Learned estimates of DFT results for possibly hypothetical materials (not calculations):

Calculations on P4/nmm CuMnAs(100) on P4/nmm NaMgAs(001) with ML-r²SCAN+rVV10 with HSE06 band edges (remark: this method failed a lab check) yield an n-type Schottky barrier of 0.72 eV.
Calculations on a (201) slab of Mn3Zn2O8 (#12) (from the bulk band edges) with ML-r²SCAN+U yield an ionisation energy of 7.33 eV.